NaTl2InCl6 (sodium thallium indium chloride) (space group P21/c, No. 14) was studied in ML-r2SCAN+rVV10, where its hole effective mass equals 2.27 m₀.
Within ML-r2SCAN+rVV10 with HSE06 band edges, substitutional N on the Se site (N_Se) in HfSe3 (hafnium selenide) (space group P21/m, No. 11) (remark: further charges may be stable) is found to have an acceptor ionization energy (0/-1) of 0.39 eV.
Within ML-r²SCAN, Zn4NiO5 (zinc nickel oxide) (space group P1, No. 1) is found to have an optical permittivity ε_opt of 4.74.
KNaPd4S6 (space group P-3m1) was studied in ML-HSE, where its estimated band gap equals 1.81 eV.
Within ML-r2SCAN+rVV10 with HSE06 band edges, the R-3m Ba2PCl (10-14)/F-43m AlAs (110) interface is found to have a valence band lineup (Ba2PCl measured from AlAs) of 0.16 eV.
Within ML-r²SCAN, a-Hf30.1Ta5.7O43.7N20.5 (remark: a learned potential made the glass) is found to have a static relative permittivity εr of 23.6.
Within ML-r2SCAN+rVV10, the R3m GeTe (11-20)/C2/m BaBiO3 (111) interface (remark: this method failed a lab check) is found to have a work of separation of 1.26 J m-2.
Within ML-r²SCAN, Na4WO5 (space group P21/c) (temperature: 300) is found to have an average lattice thermal conductivity κL at 300 K without isotope scattering (Boltzmann transport equation, r2SCAN) of 2.41 W/(m·K).
ZrRu on InGaAs2(001) was studied in ML-r²SCAN, where its areal energy density of the interface equals 0.50 J m-2.
Within ML-r²SCAN, Dy2Sc2CdFe3Ge3 (space group Amm2) (remark: without LO-TO splitting) is found to have a maximum zone-center phonon frequency (no LO-TO splitting) of 269 cm-1.
NbPt2 on BeTe(001) was studied in ML-r²SCAN, where its areal energy density of the interface equals 1.21 J m-2.
the NaSbO3/Ba0.5Ca0.5Sn0.75Ti0.25O3 interface, (001) orientation, at the in-plane lattice constant of SrTiO3 was studied in an ML model of a dielectric-dependent hybrid + spin-orbit coupling (remark: this method failed a lab check), where its conduction band lineup (Ba0.5Ca0.5Sn0.75Ti0.25O3 measured from NaSbO3) equals 2.24 eV.
CaSn5Se6 (calcium tin selenide) (space group C2/m, No. 12) was studied in ML-r2SCAN+rVV10, where its G-modulus equals 30.1 GPa.
Ba18GaNi3Ag2Pt3Au9 (space group P3m1) was studied in ML-r²SCAN, where its plasma energy equals 1.81 eV.
the GaAs0.8125Sb0.1875/In0.125Al0.875P interface, (001) orientation, at the in-plane lattice constant of GaAs was studied in ML-HSE06 + spin-orbit coupling (remark: this method failed a lab check), where its valence band lineup (GaAs0.8125Sb0.1875 measured from In0.125Al0.875P) equals 1.18 eV.
Within ML-r²SCAN, LaMg3Pt2 (space group C2/m) is found to have a plasma energy of 3.40 eV.